Estimates, from a fitted model

Columns: ML-estimated zero-frequency dielectric constant; ML-estimated formation energy [eV/atom]; ML-estimated thermal conductivity [W m⁻¹ K⁻¹]; ML-estimated bandgap [eV]; ML-estimated shear modulus μ [GPa]
Ba2TbNbCe0.018O5.7946S0.2414 = 42, -3.4, 2.2, 3.2, 72
Sn0.98Sb0.02O2 = 13, -2.0, 67, 3.9, 100
Ni3MoO6 [R3] = 13, -1.6, 4.6, 2.1, 67
antimony pentasulfide = 43, -0.21, 1.7, 1.9, 13.3
Na1.25Ag0.75MoO4 = 8, -1.8, 1.4, 3.4, 18.1
BaBe2P2 = 19, -0.8, 4.0, 1.2, 48.6
Y12Mn3Zn3Cl2O26 = 15, -3.2, 2.0, 2.1, 64
dibromine pentoxide [P2_1/c] = 7.7, 0.03, 2.2, 3.9, 11.1
SrSi3Er2O10 [P2_1/m] = 9, -3.5, 2.0, 7.0, 55
Sr2FeIO3 = 13, -2.5, 3.0, 2.0, 33.7
Tl2Mo0.99Re0.01Cl6 = 11, -1.2, 0.9, 1.9, 9.2
ScTaMg2O6 = 17, -3.4, 5.0, 5.0, 91
SrBCoO4 = 9, -2.5, 4.0, 2.2, 48.1
NaKMoO4 = 6.1, -2.2, 2.1, 4.6, 18.5
Au4La3Na9O15 = 12, -1.8, 2.1, 2.2, 37.2
DyCrS3 = 20, -1.6, 2.0, 1.2, 52
cadmium nitride = 19, 0.25, 6.5, 0.41, 41.5
RbTaAg2S4 = 7.8, -0.8, 0.54, 2.5, 8.9
molybdenum tetrafluoride = 6.3, -2.5, 4.1, 2.3, 23.7
CuO6SnY2 [P2_1/c] = 15, -2.7, 3.1, 2.3, 67
La2Sn2SiO9 = 15, -3.0, 2.2, 4.5, 57
Nd5Br11 = 9, -2.1, 0.9, 1.4, 11.5